At the ML-DFT (r2SCAN) level, the TiZr–a-HfO₂ interface, with 4.5 O/nm² at the interface (remark: a learned potential made the glass; this method failed a lab check) shows an eWF of 3.57 eV.

At the ML-DFT (r2SCAN) level, an isolated Mn solute atom in body-centered cubic tungsten shows a ΔH_sol (elemental solute reference) of 0.63 eV.

According to ML-DFT (r2SCAN), Lu3ScS6 (R3) has a hole effective mass mp* of 0.86 m₀.

According to ML-DFT (r2SCAN), the (110) surface of tetragonal strontium gold zinc phosphide (SrAuZn₂P) (I4mm) has an electron work function of 3.42 eV.

At the ML-DFT (r2SCAN) level, the a-SiO₂/a-HfO₂ interface with B–Lu oxide interlayer (cation ratio 50:50) (remark: a learned potential made the glass; this method failed a lab check; the HfO2 is largely crystalline) shows a Vt shift of -0.186 V.

At the ML-r2SCAN+rVV10 level, amorphous As51In12Se37 (remark: a learned potential made the glass) shows a ΔE_form of -0.12 eV atom⁻¹.

According to ML-HSE06, on the structure from r2SCAN, trigonal AsO₆SbZn (P-31c) has a high-frequency dielectric constant of 3.76.

According to ML-r2SCAN+rVV10, Re4Po4Se3SF16 (R3m) has an average electron effective mass of 1.53 m₀.

At the ML-r2SCAN+rVV10 level, tetragonal Cl₆CuPPa (I4₁/a) (remark: without LO-TO splitting) shows a maximum zone-center phonon frequency (no LO-TO splitting) of 440 cm⁻¹.

At the ML-DFT (r2SCAN) level, Li2ScInO4 (P63/mmc) (at 300 K) shows an isotopically pure lattice thermal conductivity of 7.0 W/(m·K).

According to ML-r2SCAN+rVV10, amorphous Ta₂O₅–In₂O₃–La₂O₃–TiO₂ (50.9 mol% Ta₂O₅, 23.1 mol% In₂O₃, 11.1 mol% La₂O₃, 14.8 mol% TiO₂) (remark: a learned potential made the glass) has a mass density ρm of 7.26 g/cm^3.

At the ML-DFT (r2SCAN) level, monoclinic Al₄CsFr₃Si₄Sn₁₆ (Pm) shows a ΔEf of -0.11 eV atom⁻¹.

According to ML-r2SCAN+rVV10 with HSE06 band edges, SrY₂O₄(001) [Pnma] deposited on CaCd₂Sb₂(10-11) [P-3m1] has a valence band offset of SrY₂O₄ with respect to CaCd₂Sb₂ of -3.43 eV.

According to ML-hybrid DFT (HSE06), hexagonal yttrium bromide (P6₃/m) has a high-frequency dielectric constant of 3.77.

At the ML-DFT (r2SCAN) level, amorphous Fe67P26Ni7 (remark: a learned potential made the glass; the modulus is about 15% above a fully relaxed glass's) shows a Young's modulus of 148 GPa.

At the ML model of a learned potential level, amorphous As₄₂Se₃₄S₂₄ shows a ρ_mass of 3.76 g/cm^3.

At the ML-DFT (r2SCAN) level, ruthenium containing dissolved iridium at 500 kelvin shows a Gibbs energy of GB segregation of -0.17 eV.

At the ML-r2SCAN+rVV10 level, orthorhombic La₃PPt₂Se₃ (Pmna) shows a shear modulus of 36.1 GPa.

According to ML-HSE06 + SOC, ZnTe/Hg0.1875Zn0.5Cd0.3125Se on InP(001) (remark: this method failed a lab check) has a conduction band offset of Hg₀.₁₈₇₅Zn₀.₅Cd₀.₃₁₂₅Se with respect to ZnTe of -1.44 eV.

According to ML-r2SCAN+rVV10, amorphous SiO₂–ZnO–WO₃ (64 mol% SiO₂, 25 mol% ZnO, 11 mol% WO₃) (remark: a learned potential made the glass) has a ΔE_form of -2.59 eV atom⁻¹.

At the ML-DFT (r2SCAN) level, amorphous Si₀.₈₄Ca₀.₁₆O₀.₃₁N₁.₀₂ (remark: a learned potential made the glass) shows a static relative permittivity of 9.2.

At the ML-DFT (r2SCAN) level, hexagonal CoOSeSr (P6₃mc) (remark: without LO-TO splitting) shows a maximum zone-center phonon frequency (no LO-TO splitting) of 618 cm⁻¹.

According to ML-r2SCAN+U, tetragonal zinc iron oxide (Zn₄Fe₁₁O₂₀) (I4₁/a) has a K0 of 183 GPa.

According to ML-DFT (r2SCAN), amorphous N₂₃Si₇₇ (2.586 g/cm3) (remark: a learned potential made the glass) has a static relative permittivity of 16.2.